# Neural-network predictions for possibly hypothetical materials (not first-principles results)

| compound | functional | remark | result |
|---|---|---|---|
| junction between Ga<sub>0.4375</sub>Al<sub>0.5625</sub>N and Al<sub>0.6875</sub>In<sub>0.3125</sub>N on a (0001) AlN substrate | ML-HSE06+SOC | this method failed a lab check | valence band lineup (Al<sub>0.5625</sub>Ga<sub>0.4375</sub>N measured from In<sub>0.3125</sub>Al<sub>0.6875</sub>N) -0.54 eV |
| In0.25Ga0.75As/AlP0.5Sb0.5 on GaAs(001) | ML-HSE06+SOC | this method failed a lab check | valence band lineup (In<sub>0.25</sub>Ga<sub>0.75</sub>As measured from AlP<sub>0.5</sub>Sb<sub>0.5</sub>) 0.04 eV |
| junction between GaAs and Cd<sub>0.1875</sub>Zn<sub>0.8125</sub>S on a (001) ZnS<sub>0.5</sub>Se<sub>0.5</sub> substrate | ML-HSE06+SOC | this method failed a lab check | valence band lineup (GaAs measured from Zn<sub>0.8125</sub>Cd<sub>0.1875</sub>S) 1.64 eV |
| junction between In<sub>0.1875</sub>Ga<sub>0.8125</sub>As<sub>0.0625</sub>Sb<sub>0.9375</sub> and Ga<sub>0.8125</sub>In<sub>0.1875</sub>Sb on a (001) GaSb substrate | ML-HSE06+SOC | this method failed a lab check | valence band lineup (In<sub>0.1875</sub>Ga<sub>0.8125</sub>As<sub>0.0625</sub>Sb<sub>0.9375</sub> measured from In<sub>0.1875</sub>Ga<sub>0.8125</sub>Sb) -0.04 eV |
| junction between In<sub>0.0625</sub>Al<sub>0.9375</sub>As<sub>0.625</sub>Sb<sub>0.375</sub> and In<sub>0.3125</sub>Al<sub>0.6875</sub>As<sub>0.875</sub>P<sub>0.125</sub> on a (001) GaP substrate | ML-HSE06+SOC | this method failed a lab check | valence band lineup (In<sub>0.0625</sub>Al<sub>0.9375</sub>As<sub>0.625</sub>Sb<sub>0.375</sub> measured from In<sub>0.3125</sub>Al<sub>0.6875</sub>As<sub>0.875</sub>P<sub>0.125</sub>) 0.54 eV |
| In0.5625Al0.4375As0.75P0.25/Al0.375Ga0.625As on GaAs(001) | ML-HSE06+SOC | this method failed a lab check | valence band lineup (In<sub>0.5625</sub>Al<sub>0.4375</sub>As<sub>0.75</sub>P<sub>0.25</sub> measured from Al<sub>0.375</sub>Ga<sub>0.625</sub>As) 0.03 eV |
| In0.375Ga0.625As/Al0.375Ga0.625As0.8125P0.125Sb0.0625 on In0.8125Al0.1875As(001) | ML-HSE06+SOC | this method failed a lab check | valence band lineup (In<sub>0.375</sub>Ga<sub>0.625</sub>As measured from Al<sub>0.375</sub>Ga<sub>0.625</sub>As<sub>0.8125</sub>P<sub>0.125</sub>Sb<sub>0.0625</sub>) 0.03 eV |
| junction between GaSb<sub>0.6875</sub>P<sub>0.3125</sub> and In<sub>0.125</sub>Al<sub>0.875</sub>P<sub>0.5625</sub>Sb<sub>0.4375</sub> on a (001) InP substrate | ML-HSE06+SOC | this method failed a lab check | valence band lineup (GaP<sub>0.3125</sub>Sb<sub>0.6875</sub> measured from In<sub>0.125</sub>Al<sub>0.875</sub>P<sub>0.5625</sub>Sb<sub>0.4375</sub>) 0.59 eV |